TaSc₂ is known to have a room-temperature ML-estimated enthalpy of formation ΔH_f of -0.02 eV/atom.

CeB2 -> ML-estimated formation enthalpy: -0.76 eV atom⁻¹

Similarly, the ML-estimated formation enthalpy of Na4CeDyCl10 is -2.34 eV per atom.

OK so AgScF4 (P-6) has an ML-estimated heat of formation of -3.2 eV/atom.